Estimates from a network trained on simulations

We ran ML-r²SCAN on Li5PS (P6_3/mmc) and found that its electron effective mass is 0.40 m_0.
We ran ML-r²SCAN on Ba2Te3O10H (P4/mnc) and found that its electron effective mass is 1.36 m_0.
We ran ML-r²SCAN+rVV10 on CdKBr2F (P2_1/m) and found that its electron effective mass is 0.42 m_0.
When Rb2Zr2O5 (C2/m) is calculated with ML-r²SCAN, the electron effective mass is 0.84 m_0.
When Sn2GaBiSe5 (P-4m2) is calculated with ML-r²SCAN+rVV10, the electron effective mass is 0.32 m_0.
We ran ML-r²SCAN on CaFrH3 (Pm-3m) and found that its electron effective mass is 0.46 m_0.
When Sc2KF7 (Cmmm) is calculated with ML-r²SCAN, the electron effective mass is 2.66 m_0.
When CrLi4IO6 (C2) is calculated with ML-r²SCAN+U, the electron effective mass is 1.17 m_0.